Surrogate-model predictions

According to ML-HSE06, Hf on Al's site next to Sn on Al's site in zinc-blende AlAs (F-43m) has a binding energy, neutral complex from neutral partners of 0.13 eV. At the estimated HSE06 level, In substituting for Ga and one C atom in an interstitial position on neighbouring sites in β-Ga2O3 shows a pair binding energy at total charge +1 of -0.07 eV. According to ML-predicted HSE06, a nearest-neighbor pair of Li replacing a Hf atom and a Ca atom occupying a Hf site in monoclinic HfO2 has a Fermi-level-dependent binding energy at the conduction band's bottom of -1.05 eV. At the ML-HSE06 level, Li on Si's site next to P on Si's site in β-Si3N4 shows an energy gain upon Li_Si(-1) + P_Si(+1) → Li_Si–P_Si(0) of 1.31 eV. At the ML-HSE06 level, Al on N's site next to P on Al's site in wurtzite AlN (P63mc) shows an equilibrium binding energy at mid-gap of 1.95 eV. According to estimated HSE06, C replacing an O atom next to Sc replacing a Si atom in alpha-quartz SiO2 (P3221) has a binding energy for all-neutral constituents of 2.56 eV. At the surrogate HSE06 level, the Ca_Al-Zn_Al complex in α-Al2O3 shows a binding energy (Fermi level at mid-gap) of -0.44 eV. At the estimated HSE06 level, a complex of In on the Ga site and Sr at a Ga site in zinc-blende GaAs (F-43m) shows an association energy for In_Ga(0) + Sr_Ga(+1) → In_Ga–Sr_Ga(+1) of 0.02 eV. At the surrogate HSE06 level, a single Ni interstitial paired with substitutional Ga on the Si site at nearest-neighbour distance in 4H-SiC shows an association energy for Ga_Si(-1) + Ni_i(0) → Ga_Si–Ni_i(-1) of 0.22 eV. According to estimated HSE06, a complex of a La_Ga substitution and O substituting for Sb in zinc-blende GaSb has an energy released by the reaction La_Ga(0) + O_Sb(0) → La_Ga–O_Sb(0) of 1.11 eV. At the estimated HSE06 level, the O_i defect paired with interstitial Cu at nearest-neighbour distance in hexagonal La2O3 shows a pair binding energy (Cu_i(+2) + O_i(+1) → Cu_i–O_i(+3)) of 0.14 eV. According to estimated HSE06, Sc on Zr's site next to interstitial vanadium (V, which isn't a vacancy) in monoclinic ZrO2 (P21/c) has a binding energy (positive if they attract) (Sc_Zr(-1) + vanadium_i(0) → Sc_Zr–vanadium_i(-1)) of 0.25 eV.